Machine-learning estimates, not calculations

| Crystal | Symmetry | System | Theory | Remark | Result |
|---|---|---|---|---|---|
| α-Al2O3 | R-3c | Se on O's site next to Zr on Al's site | surrogate HSE | shallow levels aren't counted | trap level Et − Ev (4+/3+) 0.06 eV |
| monoclinic hafnia | P2_1/c, No. 14 | defect pair of interstitial lithium and interstitial copper | ML-HSE | shallow levels aren't counted | trap level Et − Ev (0/2-) 5.6 eV |
| zinc-blende indium(III) phosphide | - | defect pair of tungsten substituting for indium and selenium substituting for phosphorus | ML-predicted HSE | shallow levels aren't counted | trap level Et − Ev (3+/2+) 0.01 eV |
| InGaZnO4 (IGZO) | P2/m, No. 10 | defect pair of interstitial hydrogen and phosphorus substituting for zinc, chemically ordered alloy | ML-estimated HSE | shallow levels aren't counted | trap level Et − Ev (4+/2+) 1.88 eV |
| monoclinic zirconium dioxide | P2_1/c, No. 14 | defect pair of tungsten substituting for zirconium and lanthanum substituting for zirconium | ML-HSE | shallow levels aren't counted | trap level Et − Ev (0/-) 3.74 eV |
| HfSiO4 | I41/amd | In on Si's site next to Mo on Si's site | surrogate HSE | shallow levels aren't counted | trap level Et − Ev (0/-) 4.06 eV |
| α-gallium(III) nitride | - | defect pair of hafnium substituting for gallium and hafnium substituting for gallium | ML-estimated HSE | shallow levels aren't counted | trap level Et − Ev (2+/+) 2.99 eV |
| HfZrO4 | Pc | As on Zr's site next to Si on Zr's site, an ordered alloy | estimated HSE | shallow levels aren't counted | trap level Et − Ev (+/-) 3.49 eV |
| C (carbon) | Fd-3m, No. 227 | defect pair of boron at a substitutional site and gold at a substitutional site | ML-HSE | shallow levels aren't counted | trap level Et − Ev (0/-) 2.17 eV |
| 2H-tungsten diselenide | P6_3/mmc, No. 194 | defect pair of lutetium substituting for tungsten and germanium substituting for tungsten | surrogate HSE | shallow levels aren't counted | trap level Et − Ev (2-/3-) 1.15 eV |
| quartz (silicon dioxide) | P3_221, No. 154 | defect pair of sodium substituting for silicon and aluminum substituting for silicon | surrogate HSE | shallow levels aren't counted | trap level Et − Ev (+/0) 1.43 eV |
| beta-gallium(III) oxide | - | defect pair of strontium substituting for gallium and nitrogen substituting for oxygen | ML-predicted HSE | shallow levels aren't counted | trap level Et − Ev (2+/+) 1.32 eV |
| diamond cubic silicon | - | defect pair of germanium at a substitutional site and fluorine at a substitutional site | estimated HSE | shallow levels aren't counted | trap level Et − Ev (3+/2+) 0.05 eV |
| zinc-blende gallium(III) arsenide | - | defect pair of interstitial nitrogen and carbon substituting for arsenic | ML-predicted HSE | shallow levels aren't counted | trap level Et − Ev (-/2-) 1.18 eV |
| diamond-cubic germanium | - | defect pair of interstitial iron and antimony at a substitutional site | estimated HSE | shallow levels aren't counted | trap level Et − Ev (2+/+) 0.18 eV |
| cubic yttria | - | defect pair of antimony substituting for yttrium and germanium substituting for yttrium | ML-predicted HSE | shallow levels aren't counted | trap level Et − Ev (+/-) 3.64 eV |
| 2H-MoS2 | P63/mmc | Se on S's site next to Zn on Mo's site | ML-HSE | shallow levels aren't counted | trap level Et − Ev (0/-) 0.32 eV |
| MgO (magnesia) | Fm-3m, No. 225 | defect pair of interstitial beryllium and gallium substituting for magnesium | ML-predicted HSE | shallow levels aren't counted | trap level Et − Ev (3+/+) 4.22 eV |
| alpha-stannous oxide | P4/nmm, No. 129 | defect pair of scandium substituting for tin and cadmium substituting for tin | ML-estimated HSE | shallow levels aren't counted | trap level Et − Ev (+/-) 0.2 eV |
| wurtzite ZnO | P63mc | F on O's site next to Sb on Zn's site | estimated HSE | shallow levels aren't counted | trap level Et − Ev (2+/+) 2.08 eV |
| 4H-SiC | P63mc | Co on C's site next to interstitial vanadium (V, which isn't a vacancy) | ML-predicted HSE | shallow levels aren't counted | trap level Et − Ev (+/0) 1.82 eV |
| β-Si3N4 | P63/m | C on N's site next to Ta on Si's site | ML-estimated HSE | shallow levels aren't counted | trap level Et − Ev (+/0) 0.81 eV |
| CuAu-type In0.5Ga0.5As | - | defect pair of interstitial fluorine and calcium substituting for gallium, chemically ordered alloy | estimated HSE | shallow levels aren't counted | trap level Et − Ev (0/2-) 0.39 eV |
| zinc-blende aluminum arsenide | - | defect pair of interstitial copper and interstitial chromium | estimated HSE | shallow levels aren't counted | trap level Et − Ev (0/-) 1.9 eV |
| bixbyite indium(III) oxide | Ia-3, No. 206 | defect pair of interstitial chlorine and silver substituting for indium | ML-HSE | shallow levels aren't counted | trap level Et − Ev (2+/+) 0.15 eV |
| w-aluminum nitride | - | defect pair of interstitial hydrogen and manganese substituting for aluminum | ML-HSE | shallow levels aren't counted | trap level Et − Ev (0/2-) 4.08 eV |
| BN (boron nitride) | F-43m, No. 216 | defect pair of phosphorus substituting for boron and beryllium substituting for boron | ML-HSE | shallow levels aren't counted | trap level Et − Ev (+/-) 4.94 eV |
| rutile germania | P4_2/mnm, No. 136 | defect pair of interstitial hydrogen and manganese substituting for germanium | ML-HSE | shallow levels aren't counted | trap level Et − Ev (+/0) 1.83 eV |
| A-lanthana | - | defect pair of interstitial chlorine and zirconium substituting for lanthanum | surrogate HSE | shallow levels aren't counted | trap level Et − Ev (0/2-) 4.89 eV |
| rutile stannic oxide | P4_2/mnm, No. 136 | defect pair of zinc substituting for tin and carbon substituting for oxygen | ML-estimated HSE | shallow levels aren't counted | trap level Et − Ev (4+/2+) 1.4 eV |
| rhombohedral LaAlO3 | R-3c | In on La's site next to Zr on La's site | ML-estimated HSE | shallow levels aren't counted | trap level Et − Ev (0/-) 5.26 eV |
| ZrSiO4 (zirconium orthosilicate) | I4_1/amd, No. 141 | defect pair of sulfur substituting for oxygen and boron substituting for zirconium | ML-HSE | shallow levels aren't counted | trap level Et − Ev (2-/3-) 6.22 eV |